Surrogate-model predictions for known or invented materials.

Crystal  Space group  System  Method  Result
W3IrB3(130) slab  Cmcm  -  an ML model of the study of adsorption in HSE06 (starting from r2SCAN's structures)  adsorption energy of H by HSE06 -0.92 eV
CrTi3Sb2(PO4)6(01-1) slab  P1  -  ML-r²SCAN  adsorption energy of O by r2SCAN 0.09 eV
C16H13BrN2O2(101) slab  P-1  -  an ML model of the study of adsorption in HSE06+D4 (starting from r2SCAN+rVV10's structures)  adsorption energy of CO by HSE06+D4 -0.21 eV
LiSe2(010) slab  Pnnm  -  an ML model of the study of adsorption in HSE06+D4 (starting from r2SCAN's structures)  adsorption energy of CO by HSE06+D4 -0.31 eV
CaSc5Nb6Si2Ni3  Amm2  (010) surface  an ML model of the study of adsorption in HSE06+D4 (starting from r2SCAN's structures)  adsorption energy of H by HSE06+D4 -1.23 eV
Mo2FeSi2  P4/mbm  (201) surface  ML-r²SCAN  adsorption energy of C by r2SCAN 1.85 eV
Ti2AuSn3  P6322  (11-20) surface  ML-RPBE  adsorption energy of S by RPBE -1.96 eV
Ta2WRh(110) slab  Fm-3m  -  ML-RPBE  adsorption energy of S by RPBE -2.88 eV
GdFe2SiC(130) slab  Cmcm  -  ML-r²SCAN  adsorption energy of F by r2SCAN -2.03 eV
Ra2Gd3Ta2GaO13  Cmcm  (100) surface  an ML model of the study of adsorption in HSE06+D4 (starting from r2SCAN's structures)  adsorption energy of F by HSE06+D4 0.23 eV
Y5IrTe4  I4/mmm  (116) surface  an ML model of the study of adsorption in HSE06+D4 (starting from r2SCAN's structures)  adsorption energy of CH3 by HSE06+D4 0.03 eV
ZrCo3P4Pt4(110) slab  P4_2/mnm  -  an ML model of the study of adsorption in HSE06 (starting from r2SCAN's structures)  adsorption energy of F by HSE06 -1.04 eV
LaO3  Pm-3m  (111) surface  ML-RPBE  adsorption energy of OH by RPBE 0.84 eV
OTa5C6  C2/m  (10-1) surface  ML-RPBE  adsorption energy of C by RPBE 2.63 eV
TiGe(210) slab  Pnma  -  ML-RPBE  adsorption energy of H by RPBE 0.03 eV
MgCoRh(001) slab  Amm2  -  ML-RPBE  adsorption energy of O by RPBE -0.56 eV